{"compound": "glassy B0.55N0.45 (density 2.877 g/cm³)", "method": "ML-r²SCAN+rVV10", "remark": "a learned potential made the glass", "Young modulus [GPa]": 437}
{"compound": "glassy Se0.37Sb0.3Ga0.21Ge0.12", "method": "ML-r²SCAN+rVV10", "remark": "a learned potential made the glass", "Young modulus [GPa]": 36.7}